ML estimates:

With ML-r²SCAN, we obtain for a dilute Ge solute in Mg in Fm-3m an enthalpy of solution from the pure element of -0.26 eV.

Calculations on a dilute solid solution of antimony in Mn in #213 with ML-r²SCAN yield an enthalpy of solution from the pure element of -0.15 eV.

With ML-r2SCAN+rVV10, we obtain for a dilute solid solution of bismuth in Cu in #194 an enthalpy of solution from the pure element of 1.80 eV.

With ML-r²SCAN, we obtain for a dilute Zr solute in Sn in P63/mmc an enthalpy of solution from the pure element of 0.99 eV.

With ML-r²SCAN, we obtain for a dilute solid solution of barium in bcc V an enthalpy of solution from the pure element of 5.44 eV.

With ML-r2SCAN+rVV10, we obtain for a dilute solid solution of manganese in Bi in #166 an enthalpy of solution from the pure element of 1.04 eV.

With ML-r²SCAN, we obtain for a dilute P solute in In in I4/mmm an enthalpy of solution from the pure element of 0.86 eV.

Calculations on a dilute solid solution of iron in bcc Ca with ML-r²SCAN yield an enthalpy of solution from the pure element of 1.30 eV.

With ML-r²SCAN, we obtain for a dilute solid solution of scandium in Ag in #194 an enthalpy of solution from the pure element of -0.44 eV.